crystal, symmetry, case, theory, remark, result
rhombohedral CaGeTe2, R3m, at 300 K, ML-r2SCAN+rVV10, -, κ_lat without phonon-isotope scattering 1.72 W/m-K
LuNdAl2O6, Pmn21, -, ML-DFT-r2SCAN, 4f levels left out, estimated band gap 5.80 eV
(102) orthorhombic PtZn3 surface, Pmmn, -, ML-DFT-r2SCAN, -, work function φ 4.43 eV
amorphous Mg53Si27Y20 oxide, -, -, ML-DFT-r2SCAN, a learned potential made the glass, estimated bandgap energy with band tails included 4.18 eV
amorphous Fe80Y20 oxynitride with 35% N, -, -, ML-r2SCAN+rVV10, a learned potential made the glass, mass density 5.27 g/cm³
Y5GeS5, C2/m, -, ML-r2SCAN+rVV10, -, bulk elastic modulus 74 GPa
Mg0.0625Cd0.0625Zn0.875O/In0.375Al0.625N on Cd0.125Zn0.875O(0001), -, -, ML-HSE06 + spin-orbit coupling, this method failed a lab check, conduction band offset of In0.375Al0.625N with respect to Mg0.0625Cd0.0625Zn0.875O 0.12 eV
monoclinic PdTa2O7, C2/c, -, ML-DFT-r2SCAN, without LO-TO splitting, highest optical phonon frequency at Γ 894 1/cm
amorphous alumina–largely disordered ScTc interface, -, -, ML-DFT-r2SCAN, a learned potential made the glass, unrelaxed work of separation 4.43 J m-2
I4/mmm SrO2(001) on P4/nmm AgLaOS(001), -, -, ML-r2SCAN+rVV10 with HSE06 band edges, -, valence band offset of SrO2 with respect to AgLaOS -1.68 eV
HgSe/In0.75Ga0.25As0.875P0.125 on ZnTe(001), -, -, ML-HSE06 + spin-orbit coupling, this method failed a lab check, valence band offset of HgSe with respect to In0.75Ga0.25As0.875P0.125 -0.18 eV
ditantalum boride/silicon(111) Schottky contact, -, -, ML-DFT-r2SCAN, -, interfacial energy per unit area (γ_int) 1.19 J m-2
orthorhombic SmMg3AlGe4, Immm, -, ML-DFT-r2SCAN, -, heat of formation -0.32 eV atom⁻¹
rhombohedral Al2O3, R-3c, Mg substitutional on Al (Mg_Al), ML-DFT-HSE06, further charges may be stable, ε(+/0) − Ev 0.35 eV
(010) orthorhombic CsSmCdS3 surface, Cmcm, from the bulk band edges, ML-DFT-HSE06, 4f levels left out, ionisation energy 3.94 eV
"β-Al1.25In0.5Ga0.25O3/β-AlxIn1−xGaO3 (x = 0.75) heterojunction, pseudomorphic on β-Ga2O3(010)", -, -, an ML model of a dielectric-dependent hybrid + spin-orbit coupling, this method failed a lab check, valence band offset of β-Al1.25In0.5Ga0.25O3 with respect to β-Al0.75In0.25GaO3 -0.16 eV
cubic CaPd4Ag, F-43m, -, ML-DFT-r2SCAN, -, shear modulus μ 44.1 GPa
rhombohedral La4Nb5Zn5Ge8, R3m, -, ML-DFT-r2SCAN, -, heat of formation -0.56 eV atom⁻¹
(111) monoclinic Ir3MoCr2As12 surface, C2/m, -, ML-DFT-r2SCAN, -, surface formation energy 1.22 J m-2
gold(001) on germanium dioxide (110) (rutile type), -, -, ML-r2SCAN+rVV10, this method failed a lab check, interface separation energy 0.89 J m-2
tetragonal LiTm3Nb3CoO14, I4122, -, ML-r2SCAN+U and HSE06, -, high-frequency relative permittivity 4.42
(10-10) hexagonal Ti4GeB4O surface, P63/mmc, -, ML-DFT-r2SCAN, -, work function φ 3.90 eV
RbLi3Po2Cl12, Pmn21, -, ML-r2SCAN+rVV10, -, effective hole mass 4.8 m_e
tetragonal K10Hg3Cl16, I4/m, "neutral K vacancy (V_K), K-rich", ML-r2SCAN+rVV10, -, ΔEf 5.37 eV